Rough figures, taken from calculations and perturbed at random.

The approximate r²SCAN number for the bulk-to-interface segregation energy ΔE_seg (In0.5Ga0.5P bulk reference) of beryllium incorporated on aluminum, gallium or indium sites at the interface between In0.5Al0.5P and the In0.5Ga0.5P(001) substrate (impurity sheet density 1.55×10¹⁴ cm⁻²) is 0.00 eV.
Approximate r²SCAN puts the ΔE_seg (bulk Ge → interface) for the Ge/Si(111) heterojunction with H incorporated interstitially at the interface (impurity sheet density 1.95×10¹⁴ cm⁻²) at about -0.10 eV.
Approximate r²SCAN puts the bulk-to-interface segregation energy ΔE_seg (Si0.5Ge0.5 bulk reference) for H as an interstitial at the interface of Si0.5Ge0.5 on Si(110) (0.6×10¹⁴ per cm²) (remark: the alloy is an ordered stand-in) at about -0.1 eV.
For Si substituting for Al or Ga at the AlN/GaN(0001) interface (impurity sheet density 0.71×10¹⁴ cm⁻²), we find the approximate r²SCAN bulk-to-interface segregation energy ΔE_seg (GaN bulk reference) to be about 0.3 eV.
According to approximate HSE, the ΔE_seg (bulk Si → interface) for Sn replacing Ge or Si at the interface between Si0.75Ge0.25 and the Si(001) substrate (impurity sheet density 1.69×10¹⁴ cm⁻²) (remark: the alloy is an ordered stand-in) equals about 0.0 eV.
Using approximate HSE, we find that the ΔE_seg (bulk Si → interface) for H in an interfacial interstitial site of the Si0.5Ge0.5/Si(001) heterostructure (impurity sheet density 1.69×10¹⁴ cm⁻²) (remark: the alloy is an ordered stand-in) is about 0.0 eV.
The approximate r²SCAN number for the ΔE_seg (bulk Ge → interface) of N in place of Ge at the interface of GaAs on Ge(001) (1.55×10¹⁴ per cm²) is about -0.4 eV.
Note on C_As at the In0.25Ga0.75As/GaAs(001) interface (impurity sheet density 1.56×10¹⁴ cm⁻²): bulk-to-interface segregation energy ΔE_seg (GaAs bulk reference) with approximate r²SCAN is about -0.1 eV.
The entry for Al0.5Ga0.5As on GaAs(001) with Cu incorporated interstitially at the interface (impurity sheet density 1.56×10¹⁴ cm⁻²) records the approximate r²SCAN bulk-to-interface segregation energy ΔE_seg (GaAs bulk reference) as about -0.27 eV.
